ML-r2SCAN+rVV10 with HSE06 band edges predicts that V_Te in tetragonal Pb10Te19 [P42/n] (in the growth that favours it most) (remark: further charges may be stable) has a formation energy with Fermi level in mid gap of 0.61 eV. ML-r2SCAN+rVV10 with HSE06 band edges predicts that V_Se in monoclinic Tl4SnSe4 [P21/c] (in the growth that favours it most) (remark: further charges may be stable) has a formation energy with Fermi level in mid gap of 0.82 eV. ML-r2SCAN with HSE06 band edges predicts that Zr_Sm in orthorhombic samarium oxycarbonate (Sm2O2(CO3)) [Pbcn] (in the growth that favours it most) (remark: further charges may be stable) has a formation energy with Fermi level in mid gap of 0.31 eV. ML-r2SCAN with HSE06 band edges gives interstitial H in Ge3SiO8 [P3221] (in the growth that favours it most) (remark: further charges may be stable) a formation energy with Fermi level in mid gap of 0.37 eV. ML-r2SCAN+rVV10 with HSE06 band edges gives N_S in triclinic antimony thiophosphate (SbPS4) [P-1] (in the growth that favours it most) (remark: further charges may be stable) a formation energy with Fermi level in mid gap of 1.56 eV. ML-r2SCAN with HSE06 band edges gives F_S in monoclinic ordered CaTe0.2S0.8 [C2/m] (in the growth that favours it most) (remark: further charges may be stable) a formation energy with Fermi level in mid gap of -0.05 eV. ML-r2SCAN+rVV10 with HSE06 band edges predicts that V_Ge in monoclinic Ge2OS [P21/m] (in the growth that favours it most) (remark: further charges may be stable) has a formation energy with Fermi level in mid gap of 0.58 eV. ML-r2SCAN+rVV10 with HSE06 band edges predicts that Se_S in monoclinic SnSeS [P21/c] (in the growth that favours it most) (remark: further charges may be stable) has a formation energy with Fermi level in mid gap of -0.06 eV. an ML model of the study of a defect (r2SCAN+rVV10, against HSE06's band edges, with one trapped carrier's self-interaction removed) gives Pr on Ba's site in Ba4In2Te2S5 [P4/mbm] (remark: further charges may be stable) a defect's formation energy in mid-gap, under the growth that favours it of 0.39 eV. ML-r2SCAN+rVV10 with HSE06 band edges predicts that O_Sn in orthorhombic ZrSnO3 [Pnma] (in the growth that favours it most) (remark: further charges may be stable) has a formation energy with Fermi level in mid gap of 2.22 eV. ML-r2SCAN+rVV10 with HSE06 band edges gives P_In in orthorhombic ordered InAs0.2P0.8 [Cmc21] (in the growth that favours it most) (remark: further charges may be stable) a formation energy with Fermi level in mid gap of 1.61 eV. ML-r2SCAN with HSE06 band edges predicts that V_K in trigonal NaK2Lu(PO4)2 [P-3m1] (in the growth that favours it most) (remark: further charges may be stable) has a formation energy with Fermi level in mid gap of -0.77 eV. ML-r2SCAN with HSE06 band edges gives Ca_Sc in tetragonal scandium arsenate (ScAsO4) [I41/amd] (in the growth that favours it most) (remark: further charges may be stable) a formation energy with Fermi level in mid gap of 0.37 eV. ML-r2SCAN with HSE06 band edges predicts that Ga_Ni in rhombohedral nickel titanate (NiTiO3) [R-3] (in the growth that favours it most) (remark: further charges may be stable) has a formation energy with Fermi level in mid gap of -0.15 eV. ML-r2SCAN with HSE06 band edges predicts that W_Ti in rhombohedral zinc metatitanate (ZnTiO3) [R-3] (in the growth that favours it most) (remark: further charges may be stable) has a formation energy with Fermi level in mid gap of -1.05 eV. an ML model of the study of a defect (r2SCAN, against HSE06's band edges, with one trapped carrier's self-interaction removed) predicts that K_Ba in orthorhombic BaSrIn2Se5 [Pca21] (remark: further charges may be stable) has a defect's formation energy in mid-gap, under the growth that favours it of 0.15 eV. ML-r2SCAN with HSE06 band edges predicts that V_Cs in monoclinic Cs2Ca6Si4O15 [P2/c] (in the growth that favours it most) (remark: further charges may be stable) has a formation energy with Fermi level in mid gap of -0.28 eV. ML-r2SCAN+rVV10 with HSE06 band edges predicts that Ru_Zn in orthorhombic CdZn4Te4S [Imm2] (in the growth that favours it most) (remark: further charges may be stable) has a formation energy with Fermi level in mid gap of 1.96 eV. an ML model of the study of a defect (r2SCAN, against HSE06's band edges) gives interstitial H in Cu4PSe4I [I-4] (remark: further charges may be stable) a defect's formation energy in mid-gap, under the growth that favours it of 1.55 eV. ML-r2SCAN with HSE06 band edges gives C_N in tetragonal MgGa2GeN4 [I-42m] (in the growth that favours it most) (remark: further charges may be stable) a formation energy with Fermi level in mid gap of 2.58 eV. ML-r2SCAN with HSE06 band edges predicts that N on O's site in La2Cu2O2TeS [P4mm] (in the growth that favours it most) (remark: further charges may be stable) has a formation energy with Fermi level in mid gap of 1.41 eV. ML-r2SCAN with HSE06 band edges predicts that Sr_Ag in tetragonal AgCuAl2S4 [I-42m] (in the growth that favours it most) (remark: further charges may be stable) has a formation energy with Fermi level in mid gap of 2.42 eV. ML-r2SCAN with HSE06 band edges gives V_Ca in triclinic Ca4TiAs4 [P-1] (in the growth that favours it most) (remark: further charges may be stable) a formation energy with Fermi level in mid gap of 1.77 eV. ML-r2SCAN with HSE06 band edges gives interstitial Sn in Sn3N2O3 [Cm] (in the growth that favours it most) (remark: further charges may be stable) a formation energy with Fermi level in mid gap of 0.36 eV. ML-r2SCAN with HSE06 band edges predicts that N_O in monoclinic Ba8In8O19 [Cm] (in the growth that favours it most) (remark: further charges may be stable) has a formation energy with Fermi level in mid gap of 2.76 eV. an ML model of the study of a defect (r2SCAN, against HSE06's band edges) predicts that V_O in orthorhombic Gd3BiO7 [Cmcm] (remark: further charges may be stable) has a defect's formation energy in mid-gap, under the growth that favours it of 0.68 eV. ML-r2SCAN with HSE06 band edges predicts that Pb_Ca in rhombohedral CaY2ZrO6 [R3] (in the growth that favours it most) (remark: further charges may be stable) has a formation energy with Fermi level in mid gap of 0.81 eV. ML-r2SCAN+rVV10 with HSE06 band edges predicts that N on Te's site in Mg2HgTe3 [Cc] (in the growth that favours it most) (remark: further charges may be stable) has a formation energy with Fermi level in mid gap of 2.53 eV. ML-r2SCAN with HSE06 band edges predicts that P vacancy in KZn4As2P [P2] (in the growth that favours it most) (remark: further charges may be stable) has a formation energy with Fermi level in mid gap of 1.49 eV. ML-r2SCAN+rVV10 with HSE06 band edges predicts that V_O in triclinic zirconia (ZrO2) [P1] (in the growth that favours it most) (remark: further charges may be stable) has a formation energy with Fermi level in mid gap of -1.22 eV. ML-r2SCAN with HSE06 band edges predicts that C on P's site in Cd2GeP4 [Pnma] (in the growth that favours it most) (remark: further charges may be stable) has a formation energy with Fermi level in mid gap of 2.15 eV. ML-r2SCAN with HSE06 band edges gives interstitial F in Cu3NbSe2S2 [Cmm2] (in the growth that favours it most) (remark: further charges may be stable) a formation energy with Fermi level in mid gap of 1.56 eV.